Estimated by a model fitted to DFT

monoclinic HfO2, nearest-neighbour configuration of substitutional Al on the Hf site and interstitial Cu | surrogate HSE06 | binding energy of the +1 complex: 1.53 eV